{"compound": "Cu₂ZnGeS₄", "space_group": "Pmn2₁", "system": "substitutional Pd impurity at the Zn site", "method": "ML-r²SCAN with HSE06 band edges", "remark": "further charges may be stable", "(0/-1) acceptor level above the valence band [eV]": 0.9}
{"compound": "La2SiO5", "space_group": "C2/c", "system": "N on O's site", "method": "ML-r²SCAN with HSE06 band edges", "remark": "further charges may be stable", "(0/-1) acceptor level above the valence band [eV]": 2.3}
{"compound": "Ge8Se7S", "space_group": "P-1", "system": "Al on Ge's site", "method": "ML-HSE", "remark": "further charges may be stable", "(0/-1) acceptor level above the valence band [eV]": 0.9}
{"compound": "LaInGeS₄", "space_group": "P2₁", "system": "substitutional Sb impurity at the Ge site", "method": "ML-r²SCAN+rVV10 with HSE06 band edges", "remark": "further charges may be stable", "(0/-1) acceptor level above the valence band [eV]": 0.8}
{"compound": "chalcopyrite BeSnP₂", "system": "substitutional Sb impurity at the Sn site", "method": "ML-HSE", "remark": "further charges may be stable", "(0/-1) acceptor level above the valence band [eV]": 1.6}
{"compound": "Cs₃PS₄", "space_group": "Pnma", "system": "P on the S site", "method": "ML-HSE", "remark": "further charges may be stable", "(0/-1) acceptor level above the valence band [eV]": 2.0}
{"compound": "KLaS₂", "space_group": "R3̄m", "system": "substitutional N impurity at the S site", "method": "ML-r²SCAN+rVV10 with HSE06 band edges", "remark": "further charges may be stable", "(0/-1) acceptor level above the valence band [eV]": 1.3}
{"compound": "CsLaCdTe₃", "space_group": "Cmcm", "system": "Cd on the Cs site", "method": "ML-HSE", "remark": "further charges may be stable", "(0/-1) acceptor level above the valence band [eV]": 1.2}
{"compound": "YPdSb", "space_group": "F4̄3m", "system": "H in an interstitial position", "method": "ML-HSE", "remark": "further charges may be stable", "(0/-1) acceptor level above the valence band [eV]": 0.1}
{"compound": "Zr₃Sn₂Se₈", "space_group": "C2/m", "system": "substitutional Nb impurity at the Zr site", "method": "ML-r²SCAN+rVV10 with HSE06 band edges", "remark": "further charges may be stable", "(0/-1) acceptor level above the valence band [eV]": 0.7}
{"compound": "SrBi₂Nb₂O₉", "space_group": "Cmc2₁", "system": "substitutional Li impurity at the Sr site", "method": "ML-DD-RSH-CAM", "remark": "further charges may be stable", "(0/-1) acceptor level above the valence band [eV]": 1.3}
{"compound": "CuHg₂InS₄", "space_group": "Pmn2₁", "system": "substitutional F impurity at the S site", "method": "ML-r²SCAN with HSE06 band edges", "remark": "further charges may be stable", "(0/-1) acceptor level above the valence band [eV]": 0.8}
{"compound": "TmMoO₄F", "space_group": "C2/m", "system": "H in an interstitial position", "method": "ML-HSE", "remark": "further charges may be stable; 4f levels left out", "(0/-1) acceptor level above the valence band [eV]": 5.0}
{"compound": "Al₆Ge₅", "space_group": "R3̄c", "system": "substitutional Pt impurity at the Ge site", "method": "ML-r²SCAN with HSE06 band edges", "remark": "further charges may be stable", "(0/-1) acceptor level above the valence band [eV]": 0.5}
{"compound": "monoclinic Sr₂CaWO₆", "system": "substitutional Fe impurity at the Sr site", "method": "ML-r²SCAN with HSE06 band edges", "remark": "further charges may be stable", "(0/-1) acceptor level above the valence band [eV]": 4.1}
{"compound": "Rh₃Cu₃P₂S₈", "space_group": "P1", "system": "substitutional Cl impurity at the S site", "method": "ML-r²SCAN with HSE06 band edges", "remark": "further charges may be stable", "(0/-1) acceptor level above the valence band [eV]": 1.0}